Estimates for ideal, clean interfaces

ML-r2SCAN+rVV10 predicts that cubic ZnS(110) deposited on Sr<sub>3</sub>BiN(110) has a work of separation of 1.04 J/m².

ML-r2SCAN+rVV10 predicts that TaN(10-10) (P-6m2) deposited on BaTe<sub>2</sub>(101) (remark: this method failed a lab check: work of separation) has a work of separation of 0.67 J/m².

ML-r2SCAN+rVV10 gives Fm-3m Be2C(111) on R-3m TlErS2(0001) a work of separation of 0.25 J/m².

ML-r2SCAN+rVV10 predicts that Cmcm TaB(010) on Fm-3m Rb2S(110) (remark: this method failed a lab check: work of separation) has a work of separation of 1.02 J/m².